Surrogate-model predictions

Interstitial chlorine diffusion in cubic O3 Sc2 (space group Ia-3) (bixbyite, triply positive) was studied in estimated r2SCAN meta-GGA, where its migration barrier equals 2.18 eV. Within estimated r2SCAN meta-GGA, Pd migration by the interstitial mechanism in Si (space group Fd-3m) (diamond-cubic, charge +2) is found to have a migration barrier of 0.6 eV. Ta migration by the vacancy mechanism in CoSi2 (space group Fm-3m) (fluorite-type, on Si's site, paired with a vacancy of Si) was studied in ML-estimated r2SCAN meta-GGA, where its migration barrier equals 2.24 eV. Within estimated HSE06 hybrid DFT, interstitial iron diffusion in cubic Mg1 O1 (space group Fm-3m) (rock-salt, singly positive) is found to have a migration barrier of 0.22 eV. Within ML-r2SCAN meta-GGA, interstitial manganese diffusion in cubic Se1 Zn1 (space group F-43m) (zinc-blende, singly positive) is found to have a migration barrier of 0.48 eV. Within ML-predicted r2SCAN meta-GGA, interstitial antimony diffusion in cubic Te1 Zn1 (space group F-43m) (zinc-blende, singly negative) is found to have a migration barrier of 0.75 eV. Within surrogate r2SCAN meta-GGA, oxygen-vacancy-assisted migration of oxygen-site phosphorus in hexagonal Be1 O1 (space group P6_3mc) (wurtzite, net charge 0) is found to have a migration barrier of 4.04 eV. Within surrogate r2SCAN meta-GGA, interstitial iron diffusion in cubic Ge1 Si1 (space group F-43m) (ordered zinc-blende, doubly positive) is found to have a migration barrier of 0.65 eV. Interstitial silicon diffusion in cubic Ga1 P1 (space group F-43m) (zinc-blende, doubly positive) was studied in surrogate r2SCAN meta-GGA, where its migration barrier equals 1.18 eV. Nitrogen-vacancy-assisted migration of nitrogen-site sulfur in orthorhombic N2 O1 Si2 (space group Cmc2_1) (orthorhombic, net charge 0) was studied in ML-HSE06 hybrid DFT, where its migration barrier equals 4.86 eV. Within ML-estimated r2SCAN meta-GGA, N migration by the interstitial mechanism in HfO2 (space group P21/c) (monoclinic, charge -1) is found to have a migration barrier of 1.88 eV. Within ML-HSE06 hybrid DFT, interstitial iron diffusion in cubic Al5 O12 Y3 (space group Ia-3d) (garnet, doubly positive) is found to have a migration barrier of 0.78 eV.